Machine-learning estimates for real and hypothetical materials (not first-principles results).

Crystal & Space group & Functional & Estimated band gap [eV] \\
\hline
Tl2CeNp2S6 & C2/m & ML-hybrid DFT (HSE06) & 0.18 \\
C14H9F3N4O & P-1 & ML-hybrid DFT (HSE06) & 3.63 \\
Fr2SeF6 & P-3m1 & ML-hybrid DFT (HSE06) & 5.55 \\
Yb2Zn3Sn2Ge3O13 & P-42m & ML-DD-r²SCANH with spin-orbit coupling & 1.48 \\
Sc6Ge3TeS2 & C2/m & ML-hybrid DFT (HSE06) & 0.00 \\
C4H16N10O6Mo & P-1 & ML-hybrid DFT (HSE06) & 4.13 \\
Na9Li2P5O18 & Pmm2 & ML-DD-r²SCANH & 9.38 \\
C16H16ClNO2 & P-1 & ML-DD-r²SCANH with spin-orbit coupling & 5.22 \\
PO3 & P2/c & ML-DD-r²SCANH with spin-orbit coupling & 8.73 \\
ZnSnSiO5 & C2/c & ML-hybrid DFT (HSE06) & 4.51 \\
GaP2O6F & Pbcn & ML-hybrid DFT (HSE06) & 6.99 \\
EuRe2BiN3O17 & P2_1 & ML-hybrid DFT (HSE06) & 1.62 \\
VMo3O11F & P-42_1m & ML-hybrid DFT (HSE06) & 2.84 \\
TiSnO4 & Cmmm & ML-GW (G₀W₀@r²SCAN) & 3.67 \\
Cs2ReH9 & P-62m & ML-hybrid DFT (HSE06) & 6.14 \\
YSc2S4 & Cmcm & ML-hybrid DFT (HSE06) & 0.00 \\
Ra15Ti6Tc4O35 & Immm & ML-hybrid DFT (HSE06) & 2.33 \\
K3Mo4O13Br·3H2O & P-1 & ML-hybrid DFT (HSE06) & 3.82 \\
BeCd2HgTeS3 & P21 & ML-hybrid DFT (HSE06) & 1.89 \\
Cs8Na4Ga3Rh9S24 & Cm & ML-GW (G₀W₀@r²SCAN) & 2.05 \\
Li2FeF4 & Fm-3m & ML-hybrid DFT (HSE06) & 4.05 \\
Sc2Zn3Te6IrPt3 & P4mm & ML-hybrid DFT (HSE06) & 0.00 \\
KNaNb2Te4 & P-43n & ML-evGW0 & 1.06 \\
ZnRu(VO4)2 & C2/m & ML-hybrid DFT (HSE06) & 2.05 \\
Ca3Al3N5 & P2/m & ML-GW (G₀W₀@r²SCAN) & 4.11 \\
Ag(Te2)4 & P2/m & ML-hybrid DFT (HSE06) & 0.00 \\
Cs4TeO4 & P-1 & ML-hybrid DFT (HSE06) & 3.49 \\
(NH4)4(HSeOF3)(HSeSO5F3)(SO4) & P1 & ML-hybrid DFT (HSE06) & 6.61 \\
Rb4Ba2ZrNbO7N & P1 & ML-DD-RSH-CAM with spin-orbit coupling & 5.55 \\
H35S3N25O2 & Pm & ML-hybrid DFT (HSE06) & 5.36 \\
BaSr2(AlO3)2 & C2/m & ML-hybrid DFT (HSE06) & 4.89 \\
U9Cu8Si4Ni4Ir8 & Immm & ML-hybrid DFT (HSE06) & 0.00 \\